# Learned estimates of DFT results for known or invented materials (not simulated directly)

With ML-r²SCAN+rVV10, we obtain for Al5As3Te3 (space group P2221) an estimated band gap of 1.15 eV.

Calculations on TiN(001)/polar orthorhombic hafnia-type ZrO2(100) with ML-r²SCAN+rVV10 with HSE06 band edges yield an electron barrier of 1.19 eV.